Machine-learning estimates for possibly hypothetical materials (not calculations).

## Ba3CoPu2O9 in P-3m1
ML-r2SCAN+U+rVV10 results
conduction-band effective mass: 23 m_e

## CdSiF6 in R-3
ML-r2SCAN meta-GGA results
remark: without LO-TO splitting
highest phonon wavenumber at q = 0 (without LO–TO splitting): 757 cm-1